These calculated values have been blurred a little, so none is exact.

The entry for the In₀.₅Al₀.₅As/In₀.₅Ga₀.₅As(001) heterostructure with an interfacial As atom replaced by Te (incorporated dose: 1.44x10^14 at/cm2) records the approximate DFT-r2SCAN solute energy relative to the main interface site (substituted for As, second atomic layer on the In₀.₅Al₀.₅As side) as 0.20 eV.
What does approximate DFT-HSE06 give for the energy change on moving from the main interface site to an interstitial site in the interior of Si₀.₅Ge₀.₅ of interstitial bromine at the interface of Si₀.₅Ge₀.₅ grown on (110)-oriented silicon (incorporated dose: 1.19x10^14 at/cm2) (remark: another sort of site lies lower; the alloy is an ordered stand-in)? about 0.0 eV.
If approximate DFT-r2SCAN is used for P in place of Ge or Si at the interface of Si0.5Ge0.5 on Si(001) (1.69×10¹⁴ per cm²) (remark: the alloy is an ordered stand-in), the resulting energy difference ΔE for Ge-site substitution in the first Si₀.₅Ge₀.₅ atomic layer, measured from the main interface site is 0.0 eV.
Estimated energy change on moving the impurity from the main interface site to a substitutional site in the first silicon atomic layer for substitutional Sb on Ge or Si sites at the Si₀.₇₅Ge₀.₂₅/Si(110) interface (incorporated dose: 1.19x10^14 at/cm2) (remark: the alloy is an ordered stand-in) (approximate DFT-HSE06): about -0.01 eV.
For substitutional Bi on Ge or Si sites at the Si₀.₇₅Ge₀.₂₅/Si(110) interface (incorporated dose: 1.19x10^14 at/cm2) (remark: the alloy is an ordered stand-in), the E_rel (Ge site, Si₀.₇₅Ge₀.₂₅ interior, main interface site = 0) at the approximate DFT-r2SCAN level of theory is -0.03 eV.
At the approximate DFT-r2SCAN level, the site energy for As-site substitution in the third atomic plane of GaAs (referenced to the main interfacial site) for a substitutional Bi impurity (As or P site) at the In₀.₅Ga₀.₅P/GaAs(001) interface (incorporated dose: 1.56x10^14 at/cm2) is about -0.03 eV.
For Fe in place of Al or Ga at the interface of AlAs on GaAs(001) (1.56×10¹⁴ per cm²), approximate DFT-HSE06 gives the solute energy relative to the main interface site (substituted for Ga, second atomic layer on the GaAs side) as 0.0 eV.
Applied to the Si-on-Si₀.₇₅Ge₀.₂₅(001) heterojunction with Be incorporated on an interfacial Ge or Si lattice site (incorporated dose: 1.66x10^14 at/cm2) (remark: the alloy is an ordered stand-in), approximate DFT-r2SCAN gives the solute energy relative to the main interface site (substituted for Si, second atomic layer on the Si₀.₇₅Ge₀.₂₅ side) as 0.0 eV.
The table lists the approximate DFT-r2SCAN energy to move the impurity from the main interface site to the Ga site in the fourth atomic layer of GaAs for a substitutional In impurity (Al or Ga site) at the AlAs/GaAs(001) interface (incorporated dose: 1.56x10^14 at/cm2) as about 0.09 eV.
With exchange and correlation described by approximate DFT-HSE06, the energy difference ΔE for Si-site substitution in the first Si₀.₅Ge₀.₅ atomic layer, measured from the main interface site for C in place of Ge or Si at the interface of Si0.5Ge0.5 on Si(111) (1.95×10¹⁴ per cm²) (remark: the alloy is an ordered stand-in) is -0.05 eV.
The E(interstitial in Si interior) − E(main interface site) obtained with approximate DFT-r2SCAN for substitutional N on Ge or Si sites at the Si₀.₇₅Ge₀.₂₅/Si(001) interface (incorporated dose: 1.69x10^14 at/cm2) (remark: another sort of site lies lower; the alloy is an ordered stand-in; a nearly equal site gives another shift) is about -0.08 eV.
The value we adopt for the approximate DFT-HSE06 E(interstitial in Si interior) − E(main interface site) of Li as an interstitial at the interface of Si0.75Ge0.25 on Si(001) (1.69×10¹⁴ per cm²) (remark: the alloy is an ordered stand-in) is 0.08 eV.
In approximate DFT-r2SCAN, the E_rel (In site, InP interior, main interface site = 0) associated with a substitutional Sn impurity (Al or In site) at the In₀.₅Al₀.₅As/InP(001) interface (incorporated dose: 1.43x10^14 at/cm2) is 0.07 eV.
The approximate DFT-r2SCAN data give the energy to move the impurity from the main interface site to the P site in the fourth atomic layer of InP for Sb in place of As or P at the interface of In0.5Ga0.5As on InP(001) (1.43×10¹⁴ per cm²) as about 0.1 eV.
